Machine-learning estimates for known or invented materials (not first-principles results).

ML-r2SCAN gives Rb3Cu8S6 [C2/m, #12] a real part of the dielectric function at 633 nm of 7.6.

ML-r²SCAN+rVV10 gives La3BTe2 [P-3m1] an interband ε_2 at 5 eV of 8.5.

ML-r²SCAN+rVV10 gives Sc2HgSe4 [R-3m, #166] a predicted minimum vertical gap between the valence and conduction bands of 0.98 eV.

ML-r2SCAN predicts that Ir2NbGe [Pnma, #62] has an absolute DOS spin polarization at E_F of 2.9 %.

ML-r2SCAN predicts that Sc2Co3Ga [P63/mmc, #194] has a minimum plasma energy ħω_p of 2.42 eV.

ML-r²SCAN+rVV10 predicts that Hg2GaBi [P-31m] has a cohesive energy including spin-orbit coupling of 1.68 eV/atom.

ML-r²SCAN shifted to the HSE06 gap gives SrThV2O8 [I-4m2, #119] an α at 589 nm (direct transitions only) of 0.0 per μm.

ML-r2SCAN predicts that CuZr3 [C2/m] has a Debye-averaged speed of sound of 2.64 km s⁻¹.

ML-r2SCAN gives PmZn2Al2 [Cmm2, #35] a R at λ = 650 nm of 57.5 %.

ML-r²SCAN+U predicts that Ca3Bi2MnO9 [P-3m1, #164] has a predicted energy gap including spin-orbit interaction of 0.00 eV.

ML-r²SCAN+rVV10 predicts that CoSn3S4 [P2/m] has a maximum on-site magnetic moment of 2.00 μ_B.

ML-r2SCAN predicts that CoPd2Se4 [C2/m, #12] has a density of states at the Fermi level of 0.441 per eV per atom.

ML-r2SCAN predicts that V3In3RhAu9 [P63/mmc, #194] has a dip reflectance of 54.0 %.

ML-r2SCAN gives SrPt4Sn8 [I4/mmm] a R at λ = 650 nm of 60.5 %.

ML-r2SCAN predicts that LaIn2Bi [P4/mmm, #123] has a maximum Drude plasma frequency of 6.30 eV.

ML-r2SCAN predicts that Sn3Te3Ir2Pd3Au3 [P-3m1, #164] has a DOS at the Fermi level (SOC included) of 0.390 per eV per atom.

ML-r2SCAN gives TlPd2F5 [Imma, #74] a vibrational free energy F_vib at T = 200 K of 15.8 meV per atom.

ML-r2SCAN gives Sc2Pd8Ga [Fmmm, #69] a product of resistivity and mean free path of 19.1 ×10⁻¹⁶ Ω m².

ML-r2SCAN gives Ca13Rh2 [P-1, #2] an interband ε_2 at 5 eV of 2.27.

ML-r2SCAN gives RhPbSe2 [P4/mmm, #123] a resistivity–mean free path product along the best axis of 14.8 ×10⁻¹⁶ Ω m².

ML-r2SCAN predicts that Ga3Sn4 [C2/m] has a longitudinal acoustic velocity of 3.53 km s⁻¹.

ML-r2SCAN gives TiCrFeNiPd2 [R-3m] a T_vis of a 10 nm film of 17.0 %.

ML-r2SCAN gives Mg2Zn3CuPt [C2/m, #12] a ρ of 7.79 g/cc.

ML-r2SCAN predicts that Ca6Ti2Co7B14 [P4/mmm] has an atomic volume of 12.6 Å^3/atom.

ML-r2SCAN predicts that Cu6PPd [Pmm2, #25] has an interband ε_2 at 1.5 eV of 22.2.

ML-r2SCAN predicts that YbCoSb5 [P4/mmm, #123] has a √⟨v_F²⟩ of 4.65 ×10⁵ m/s.

ML-r²SCAN+U predicts that AgCuClO4 [Imma, #74] has a Poisson coefficient of 0.388.

ML-r2SCAN gives Y2Mg8Zr3Zn7Ga12 [Pm] a resistivity–mean free path product along the best axis of 19.5 ×10⁻¹⁶ Ω m².

ML-r2SCAN gives Sr3Y3ScNb8 [R-3m, #166] a minimum plasma energy ħω_p of 1.78 eV.

ML-r²SCAN+rVV10 shifted to the HSE06 gap gives C6H6ONBr [P21, #4] a direct optical absorption onset E_onset at 10 μm⁻¹ of 4.79 eV.

ML-r2SCAN predicts that Ba2Pt4InGa3 [P-4m2, #115] has an inverse volume compressibility of 89 GPa.

ML-r2SCAN gives Hg4MnS5 [R3m, #160] an effective LO phonon energy ħω_LO of 22.2 meV.